Machine-learning estimates, not calculations

Hf2Ge(101) on a RuB2(110) substrate; estimated r2SCAN+rVV10; work per unit area to separate the interface into two free surfaces 3.53 J/m^2
Pm-3m ScRh3(110) on Fm-3m ZrO2(111); estimated r2SCAN+rVV10 (remark: this method failed a lab check: work of separation); work per unit area to separate the interface into two free surfaces 1.68 J/m^2
HoTl(111) on a Na2Se(111) substrate; estimated r2SCAN+rVV10 (remark: this method failed a lab check: work of separation); work per unit area to separate the interface into two free surfaces 0.68 J/m^2
WSi2(001) on a NbTe4(110) substrate; estimated r2SCAN+rVV10; work per unit area to separate the interface into two free surfaces 1.01 J/m^2
Fddd RuGa2(001) on Fd-3m Co3O4(100); estimated r2SCAN+rVV10; work per unit area to separate the interface into two free surfaces 2.77 J/m^2
Fd-3m Pd13Te3(111) on P6222 TaGe2(0001); estimated r2SCAN+rVV10; work per unit area to separate the interface into two free surfaces 3.43 J/m^2
SrMg(100) on a LaH2(111) substrate; estimated r2SCAN+rVV10; work per unit area to separate the interface into two free surfaces 1.05 J/m^2
ScNi2(111) on a PdGe(101) substrate; estimated r2SCAN+rVV10; work per unit area to separate the interface into two free surfaces 3.33 J/m^2
FeRh(100) on a Ba2TiO4(010) substrate; estimated r2SCAN+rVV10 (remark: this method failed a lab check: work of separation); work per unit area to separate the interface into two free surfaces 0.79 J/m^2
Os(10-10) on a Cu3Al(001) substrate; estimated r2SCAN+rVV10; work per unit area to separate the interface into two free surfaces 4.13 J/m^2
Cu2ZnSnSe4(100) on a Sr3Ti2O7(001) substrate; estimated r2SCAN+rVV10; work per unit area to separate the interface into two free surfaces 0.31 J/m^2
I4/mmm Mn2Au(001) on Fm-3m Na2S(111); estimated r2SCAN+rVV10 (remark: this method failed a lab check: work of separation); work per unit area to separate the interface into two free surfaces 0.66 J/m^2